Rough figures, taken from calculations and perturbed at random

## cubic calcium fluoride, pair made of sodium on the calcium site and interstitial hydrogen (Na$_\text{Ca}$–H$_\text{i}$)
approximate HSE06 results
pair binding energy (Na$_\text{Ca}$[-] + H$_\text{i}$[+] ⇌ (Na$_\text{Ca}$-H$_\text{i}$)[0], positive = bound): 1.31 eV

## ZB gallium(III) arsenide, pair made of oxygen on the arsenic site and tellurium on the arsenic site (O$_\text{As}$–Te$_\text{As}$)
approximate HSE06 results
remark: the host may rearrange around O_As–Te_As(0)
pair binding energy (neutral defects, positive = bound): 1.29 eV

## theta-aluminium oxide (C2/m, no. 12), pair made of silicon on the aluminum site and silicon on the aluminum site (Si$_\text{Al}$–Si$_\text{Al}$)
approximate HSE06 results
pair binding energy (Si$_\text{Al}$[+] + Si$_\text{Al}$[+] ⇌ (Si$_\text{Al}$-Si$_\text{Al}$)[2+], positive = bound): -0.77 eV

## c-indium sesquioxide, pair made of germanium on the indium site and interstitial fluorine (Ge$_\text{In}$–F$_\text{i}$)
approximate HSE06 results
remark: Ge_In–F_i can rearrange into a lower defect; F_i can rearrange into a lower defect
pair binding energy (Ge$_\text{In}$[+] + F$_\text{i}$[-] ⇌ (Ge$_\text{In}$-F$_\text{i}$)[0], positive = bound): 0.58 eV

## diamond-cubic Ge (Fd-3m), Sb on Ge's site next to a vacancy of Ge
approximate HSE06 results
pair binding energy (Sb$_\text{Ge}$[+] + v$_\text{Ge}$[4-] ⇌ (Sb$_\text{Ge}$-v$_\text{Ge}$)[3-], positive = bound): 1.81 eV

## zincblende indium(III) phosphide, pair made of sulfur on the phosphorus site and interstitial hydrogen (S$_\text{P}$–H$_\text{i}$)
approximate HSE06 results
pair binding energy (E$_{F}$ at midgap, positive = bound): -0.12 eV

## 4H-silicon carbide, pair made of titanium on the silicon site and interstitial nitrogen (Ti$_\text{Si}$–N$_\text{i}$)
approximate HSE06 results
remark: Ti_Si–N_i can rearrange into a lower defect; N_i can rearrange into a lower defect
pair binding energy (Ti$_\text{Si}$[0] + N$_\text{i}$[-] ⇌ (Ti$_\text{Si}$-N$_\text{i}$)[-], positive = bound): 1.83 eV

## quartz (silicon dioxide) (P3$_{2}$21, no. 154), pair made of fluorine on the oxygen site and a silicon vacancy defect (F$_\text{O}$–v$_\text{Si}$)
approximate HSE06 results
remark: v_Si(-3) may not be converged
pair binding energy (F$_\text{O}$[+] + v$_\text{Si}$[3-] ⇌ (F$_\text{O}$-v$_\text{Si}$)[2-], positive = bound): 5.88 eV

## monoclinic zirconium oxide (P2$_{1}$/c, no. 14), pair made of niobium on the zirconium site and interstitial hydrogen (Nb$_\text{Zr}$–H$_\text{i}$)
approximate HSE06 results
pair binding energy (Fermi level at the host's own trapped hole's level, positive = bound): -0.15 eV

## rutile germanium oxide, pair made of aluminum on the germanium site and an oxygen vacancy defect (Al$_\text{Ge}$–v$_\text{O}$)
approximate HSE06 results
pair binding energy (Al$_\text{Ge}$[-] + v$_\text{O}$[0] ⇌ (Al$_\text{Ge}$-v$_\text{O}$)[-], positive = bound): 0.43 eV

## sphalerite zinc telluride, pair made of aluminum on the zinc site and interstitial hydrogen (Al$_\text{Zn}$–H$_\text{i}$)
approximate HSE06 results
pair binding energy (neutral defects, positive = bound): 2.37 eV

## rhombohedral lanthanum aluminum oxide (R$\bar{3}$c, no. 167), pair made of nitrogen on the oxygen site and an oxygen vacancy defect (N$_\text{O}$–v$_\text{O}$)
approximate HSE06 results
remark: N_O–v_O(+5) may not be converged
pair binding energy (N$_\text{O}$[3+] + v$_\text{O}$[2+] ⇌ (N$_\text{O}$-v$_\text{O}$)[5+], positive = bound): -0.5 eV

## monoclinic hafnium dioxide (P2$_{1}$/c, no. 14), pair made of aluminum on the hafnium site and tin on the hafnium site (Al$_\text{Hf}$–Sn$_\text{Hf}$)
approximate HSE06 results
pair binding energy (Al$_\text{Hf}$[-] + Sn$_\text{Hf}$[2-] ⇌ (Al$_\text{Hf}$-Sn$_\text{Hf}$)[3-], positive = bound): 0.13 eV

## wurtzite aluminum nitride (P6$_{3}$mc, no. 186), pair made of boron on the aluminum site and sulfur on the nitrogen site (B$_\text{Al}$–S$_\text{N}$)
approximate HSE06 results
pair binding energy (B$_\text{Al}$[0] + S$_\text{N}$[+] ⇌ (B$_\text{Al}$-S$_\text{N}$)[+], positive = bound): 0.85 eV

## cubic gallium antimonide, pair made of a gallium vacancy defect and interstitial hydrogen (v$_\text{Ga}$–H$_\text{i}$)
approximate HSE06 results
pair binding energy (v$_\text{Ga}$[2-] + H$_\text{i}$[+] ⇌ (v$_\text{Ga}$-H$_\text{i}$)[-], positive = bound): 1.23 eV

## wurtzite GaN (P63mc), Mg on Ga's site next to a vacancy of Ga
approximate HSE06 results
remark: the host may rearrange around Mg_Ga–v_Ga(0); Mg_Ga–v_Ga can rearrange into a lower defect
pair binding energy (neutral defects, positive = bound): 1.32 eV